## Ti4Co2Rh3 (space group C2/m)
ML-r2SCAN results
ρλ along the most favorable axis: 14.9 ×10⁻¹⁶ Ω m²

## In3Si2Ag6Te2O8 (space group P-31m)
ML-r2SCAN results
ρλ along the most favorable axis: 31.2 ×10⁻¹⁶ Ω m²

## Y2Pt6GaB (yttrium platinum gallium boride) (space group R-3m)
ML-r2SCAN results
ρλ along the most favorable axis: 27.2 ×10⁻¹⁶ Ω m²

## CeSi4 (cerium silicide) (space group I4/mmm)
ML-r2SCAN results
ρλ along the most favorable axis: 10.3 ×10⁻¹⁶ Ω m²